At the ML-r2SCAN+rVV10 level, amorphous Si68La17B15 oxynitride with 45% N (remark: a learned potential made the glass) shows a Young's modulus of 109 GPa.
According to ML-RPBE, a WNb6Ta3(012) slab (No. 11) has an adsorption energy of Cl by RPBE of -2.16 eV.
At the ML-r²SCAN level, amorphous Si82Y11Al7 oxide (remark: a learned potential made the glass) shows a formation energy of -3.01 eV/atom.
According to ML-r2SCAN with HSE06 band edges, silicon replacing titanium (SiTi) in hafnium titanate (No. 88) (remark: further charges may be stable) has a transition level above valence band (+1/0) of 0.86 eV.